# Predictions of a model fitted to DFT for known or invented materials (not first-principles results)

We ran ML-r²SCAN+rVV10 on a neutral vacancy on the tellurium sublattice in Ag₂TeS₃ (space group No. 156) (tellurium chemical potential at its upper limit) and found that its formation enthalpy is 1.07 eV.